Throughout this document, values are a machine-learned model's estimates of what the named functional would produce, not calculations or measurements. Some random noise has been added.

When the RhSi/Si(001) heterointerface hosting substitutional Se on the Si site (remark: an idealized interface) is treated with ML-predicted r2SCAN, the segregation energy (negative when the best interface site is more stable than a site inside the semiconductor) is -2.0 eV.
For reference, the ML-predicted r2SCAN bulk-to-interface transfer energy (dopant energy at the best interface site minus that in the semiconductor) for substitutional Se on the Si site at the interface of Si(001) with an overlayer of PtIn2 (remark: an idealized interface) is about -2.3 eV.
Next is the Li/Ge(111) heterointerface hosting Bi on a host lattice site (remark: an idealized interface), where ML-predicted r2SCAN puts the segregation energy (best interface site versus semiconductor bulk, negative values favour pile-up) at about -1.30 eV.
The entry for the Zr_i defect at the interface that Ge(001) forms with Au (remark: an idealized interface) records the ML-predicted r2SCAN bulk-to-interface transfer energy (dopant energy at the best interface site minus that in the semiconductor) as about -3.5 eV.
Going by ML-predicted r2SCAN, the segregation energy per atom (most stable interface position minus a position inside the semiconductor) for the Bi_Si substitutional defect at the buried interface of HfN-covered Si(111) (remark: an idealized interface) should be -1.9 eV.
The short answer is that the ML-predicted r2SCAN segregation energy (minimum dopant energy over interface sites minus its energy within the semiconductor) for an interface between amorphous Y2Zr2O7 and Si3Ge(001) containing Zn on a host lattice site (remark: an idealized interface; a learned potential made the glass) is -0.7 eV.
The ML-predicted r2SCAN value of the interface segregation energy (lowest-energy interface site minus semiconductor bulk site) for one Be atom in place of a host Si atom where La meets SiGe(001) (remark: an idealized interface) is -1.50 eV.
Based on ML-predicted r2SCAN, the segregation energy per dopant atom for the Na interstitial at an interface site in the MgIn/Si(001) stack (remark: an idealized interface) is estimated at -1.74 eV.
Going by ML-predicted r2SCAN, the dopant segregation energy (positive if the dopant prefers the semiconductor interior to every interface site) for one Cu atom in an interstitial position at the interface of Si(001) with an overlayer of amorphous Zr0.9Y0.1O1.95 (remark: an idealized interface; a learned potential made the glass) should be -0.1 eV.
The ML-predicted r2SCAN functional places the interface segregation energy for the PtGe (MnP type)/Si(111) heterointerface hosting interstitial Pt (remark: an idealized interface) at about -1.4 eV.
If ML-predicted r2SCAN is used for Sb on the Si sublattice located at the Si3Ge(001)/amorphous Ta0.8B0.2O2.3 boundary (remark: an idealized interface; a learned potential made the glass), the resulting segregation energy per dopant atom is about -0.66 eV.
[ML-predicted r2SCAN] The interface segregation energy (lowest-energy interface site minus semiconductor bulk site) for As occupying one Ge site at the interface of HfSn on Ge(001) (remark: an idealized interface) is -1.4 eV.
The ML-predicted r2SCAN data give the interface segregation energy (referenced to the dopant inside the semiconductor, negative if the best interface site attracts it) for the amorphous In0.8Nb0.2O1.7/Si(001) interface with interstitial Cl (remark: an idealized interface; a learned potential made the glass) as -4.2 eV.
As for the WNi4/Si(111) interface with Al at an interstitial site (remark: an idealized interface), the energy of segregation (dopant at the optimal interface site minus dopant in the semiconductor) with ML-predicted r2SCAN comes out at -3.4 eV.
